Ac2O6W [Pmn21], interstitial W (W_i) / ML-r2SCAN with HSE06 band edges (remark: further charges may be stable) / ε(1+/0) − Ev: 3.87 eV
HfV3Mo4 [P4/mmm] / ML-r2SCAN meta-GGA / plasma energy: 6.85 eV